These calculated values have been blurred a little, so none is exact

When Pdᵢ diffusion in polar orthorhombic HfO₂ (No. 29) (neutral charge state) is calculated with approximate DFT (r2SCAN), the ΔE_m ([0 0 1] direction) is 0.82 eV. When Taᵢ diffusion in bixbyite Sc₂O₃ (No. 206) (2+ charge state, unpaired electrons: 3) is calculated with approximate DFT (r2SCAN) (remark: If the spin changes on the way, to 1 unpaired electrons, the barrier in r2SCAN could be as low as 2.02 eV; If the spin changes on the way, to 1 unpaired electrons, the barrier in HSE06 could be as low as 2.12 eV), the migration barrier in all three dimensions is 2.03 eV.